Learned estimates of DFT results for known or invented materials (not simulated directly):

With ML-r2SCAN with HSE06's shift, we obtain for 61ZnO–19GeO₂–14WO₃–6SnO₂ glass (mol%) (remark: a learned potential made the glass; this method failed a lab check) a predicted band gap energy by the Tauc method of 3.6 eV.
Calculations on 40.8TiO₂–19.7Ga₂O₃–27.6HfO₂–11.8La₂O₃ glass (mol%) with ML-r2SCAN with HSE06's shift (remark: a learned potential made the glass; this method failed a lab check) yield a predicted band gap energy by the Tauc method of 4.5 eV.
With ML-r2SCAN with HSE06's shift, we obtain for Ag₂₅P₂₂Se₅₃ glass (remark: a learned potential made the glass; this method failed a lab check) a predicted band gap energy by the Tauc method of 1.3 eV.
With ML-r2SCAN with HSE06's shift, we obtain for 88.9SiO₂–6.1Na₂O–5Al₂O₃ glass (mol%) (remark: a learned potential made the glass; this method failed a lab check) a predicted band gap energy by the Tauc method of 7.1 eV.
Calculations on Si₀.₈₇Ge₀.₁₃O₁.₁₀₆N₀.₅₉₆ glass with ML-r2SCAN with HSE06's shift (remark: a learned potential made the glass; this method failed a lab check) yield a predicted band gap energy by the Tauc method of 4.7 eV.
With ML-r2SCAN with HSE06's shift, we obtain for Zr₀.₈₂Al₀.₁₈O₁.₂₀₆N₀.₄₆₉ glass (remark: a learned potential made the glass; this method failed a lab check) a predicted band gap energy by the Tauc method of 3.5 eV.
Calculations on Hf₀.₄₇Mg₀.₃₆Si₀.₁₇O₁.₄₇₄N₀.₁₁₁ glass with ML-r2SCAN with HSE06's shift (remark: a learned potential made the glass; this method failed a lab check) yield a predicted band gap energy by the Tauc method of 5.0 eV.
With ML-r2SCAN with HSE06's shift, we obtain for Nb₆₈Se₃₂ glass (remark: a learned potential made the glass; this method failed a lab check) a predicted band gap energy by the Tauc method of 2.6 eV.
With ML-r2SCAN with HSE06's shift, we obtain for Ge₂₉Hf₄₇Se₂₁S₃ glass (remark: a learned potential made the glass; this method failed a lab check) a predicted band gap energy by the Tauc method of 2.3 eV.
With ML-r2SCAN with HSE06's shift, we obtain for amorphous Al36Si33In25B6 oxynitride with 15% N (remark: a learned potential made the glass; this method failed a lab check) a predicted band gap energy by the Tauc method of 3.9 eV.
With ML-r2SCAN with HSE06's shift, we obtain for Ge₅₆S₃₂Se₁₂ glass (remark: a learned potential made the glass; this method failed a lab check) a predicted band gap energy by the Tauc method of 0.7 eV.
With ML-r2SCAN with HSE06's shift, we obtain for amorphous Ga83C9Zr8 oxynitride with 16% N (remark: a learned potential made the glass; this method failed a lab check) a predicted band gap energy by the Tauc method of 3.5 eV.
Calculations on Sb₄₇Ge₄Se₄₅S₄ glass with ML-r2SCAN with HSE06's shift (remark: a learned potential made the glass; this method failed a lab check) yield a predicted band gap energy by the Tauc method of 0.9 eV.
With ML-r2SCAN with HSE06's shift, we obtain for amorphous Bi54Se21Zr25 (remark: a learned potential made the glass; this method failed a lab check) a predicted band gap energy by the Tauc method of 1.2 eV.
With ML-r2SCAN with HSE06's shift, we obtain for 78.9HfO₂–7.4Al₂O₃–6.9Sc₂O₃–6.9MgO glass (mol%) (remark: a learned potential made the glass; this method failed a lab check) a predicted band gap energy by the Tauc method of 5.6 eV.
With ML-r2SCAN with HSE06's shift, we obtain for Ge₆Te₆₇S₂₇ glass (remark: a learned potential made the glass; this method failed a lab check) a predicted band gap energy by the Tauc method of 0.6 eV.
With ML-r2SCAN with HSE06's shift, we obtain for amorphous Ga26Ge20Se54 (remark: a learned potential made the glass; this method failed a lab check) a predicted band gap energy by the Tauc method of 1.3 eV.
With ML-r2SCAN with HSE06's shift, we obtain for amorphous Ni87Nb13 oxynitride with 43% N (remark: a learned potential made the glass; this method failed a lab check) a predicted band gap energy by the Tauc method of 2.9 eV.
Calculations on As₁₄Te₁₉S₃₂Se₃₅ glass with ML-r2SCAN with HSE06's shift (remark: a learned potential made the glass; this method failed a lab check) yield a predicted band gap energy by the Tauc method of 1.2 eV.
Calculations on amorphous Te47P33B17Al3 oxide with ML-r2SCAN with HSE06's shift (remark: a learned potential made the glass; this method failed a lab check) yield a predicted band gap energy by the Tauc method of 3.8 eV.
Calculations on 63.9In₂O₃–36.1TiO₂ glass (mol%) with ML-r2SCAN with HSE06's shift (remark: a learned potential made the glass; this method failed a lab check) yield a predicted band gap energy by the Tauc method of 2.9 eV.
Calculations on Si₀.₈₄La₀.₁₆O₀.₆₄₂N₀.₈₅₂ glass with ML-r2SCAN with HSE06's shift (remark: a learned potential made the glass; this method failed a lab check) yield a predicted band gap energy by the Tauc method of 4.7 eV.
Calculations on amorphous Ge32W19Te32Se17 with ML-r2SCAN with HSE06's shift (remark: a learned potential made the glass; this method failed a lab check) yield a predicted band gap energy by the Tauc method of 1.0 eV.
Calculations on 72.1Al₂O₃–19.8GeO₂–8.1Ga₂O₃ glass (mol%) with ML-r2SCAN with HSE06's shift (remark: a learned potential made the glass; this method failed a lab check) yield a predicted band gap energy by the Tauc method of 4.8 eV.